Machine-learned estimates follow: all values approximate what the named method would give, and none is a calculation or measurement. Some random noise has been added.

ML-estimated r2SCAN+rVV10 relaxed interfacial work of separation for the Na(110)/ZrO2(210) (polar orthorhombic hafnia structure) junction incorporating a sheet density of 6.9e14 P atoms per cm² (remark: this method failed a lab check: a work of adhesion's change between two substrates): about 0.9 J/m².
If you need the relaxed separation work (lower of the values for leaving the impurity on the film or on the substrate) for the interface between CuAu(101) and WO3(001) (monoclinic tungsten trioxide structure) containing 11.1 N atoms per square nanometre (remark: this method failed a lab check: a work of adhesion's change between two substrates), ML-estimated r2SCAN+rVV10 gives 0.32 J/m².
For the NiAl(110)/Y-ended YB2(11-21) (aluminium diboride structure) interface with N at a dose of 9.1e14 cm^-2 (remark: not checked against measurements), we find the ML-estimated r2SCAN work of separation after relaxation to be about 0.82 J/m2.
The ML-estimated r2SCAN work of adhesion (energy per area to part the interface into relaxed surfaces, leaving the impurity where the energy is lower) for an overlayer of Ta(110) on N-ended ε-Fe2N-type Ta2N(-12-11) with Cr at a coverage of 1/3 ML at the buried interface (remark: not checked against measurements) is about 3.8 J/m2.
In this work, the relaxed film-substrate work of separation for an overlayer of TiAl(101) on HfO2(001) (tetragonal zirconia structure) with H at an areal density of 3.9 nm^-2 at the buried interface (remark: this method failed a lab check: a work of adhesion's change between two substrates) at the ML-estimated r2SCAN+rVV10 level is 1.5 J/m².
What does ML-estimated r2SCAN give for the relaxed interfacial work of separation of Nb(110) deposited over 5.7 atoms/nm² of O on NbB(111) (CrB structure) (remark: not checked against measurements)? about 3.24 J/m².
Applied to the CuAu(101)/ZnF2(110) (rutile structure) stack with C at an areal density of 6.5 nm^-2 between the layers (remark: not checked against measurements), ML-estimated r2SCAN gives the relaxed work of separation as 0.25 J/m2.
In the case of the Cu(111)/ZrN(110) (rock salt structure) interface after the addition of N at a coverage of 0.55 ML (remark: this method has passed no lab check, and failed one on pairs that react), the relaxed adhesion energy (work per area to split the interface, minimized over which surface keeps the impurity) from ML-estimated r2SCAN+rVV10 is about 3.16 J/m2.
ML-estimated r2SCAN relaxed work of separation for the CuPd(110)/delafossite-type PdCoO2(01-12) stack with 5.8 F atoms per square nanometre between the layers (remark: not checked against measurements): about 1.1 J/m².
Here the relaxed film-substrate work of separation for Co-ended CoSi(111) (FeSi structure) covered first with an amount of O equivalent to 0.54 ML and then with CoAl(110) (remark: this method has passed no lab check, and failed one on pairs that react) is given by ML-estimated r2SCAN+rVV10 as 1.5 J/m².
